However they are worded, all statements below give machine-learned estimates of the named method's results, not calculations or measurements. Some random noise has been added.

ML-HSE binding energy (positive if they attract) (between neutral defects) for Pd on Ge's site next to interstitial Pt in zinc-blende SiGe (F-43m, an ordered alloy): 1.9 eV.
What does ML-HSE give for the sequential binding energy (energy with which the preformed neutral cluster holds one further neutral interstitial) of a cluster of one Ga substituted next to a vacancy in α-Ge with lithium at an interstitial site attached? 1.4 eV.
Modelling Sb on Si's site next to interstitial Li in zinc-blende SiGe (F-43m, an ordered alloy) with ML-HSE, one finds that the Eb (positive means attraction) for neutral defects is 0.3 eV.
In this work, the pair binding energy (neutral defects, positive means attraction) for a Zr–Zn defect pair (Zrᵢ–Zn_Ge) in α-Ge at the ML-HSE level is 1.8 eV.
For a defect pair of zinc at a substitutional site and interstitial iron in α-germanium, the ML-HSE binding energy of the complex (neutral pair from neutral constituents, positive means attraction) is about 1.2 eV.
Applied to the vacancy-centred MgB3V cluster in diamond cubic Si (Fd-3m), ML-HSE gives the total complex binding energy (summed formation energies of the neutral constituents minus that of the neutral cluster) as about 3.6 eV.
In ML-HSE, the binding energy E_b for neutral defects (positive means attraction) associated with a nitrogen–yttrium defect pair (N_i–Y_Ge) in α-Ge is 2.1 eV.
The ML-HSE number for the interstitial trapping energy (energy before capture minus energy after, neutral charge states throughout) of cobalt at an interstitial site held at the dopant-decorated vacancy Bi2V in diamond-cubic Ge (Fd-3m) is 2.5 eV.
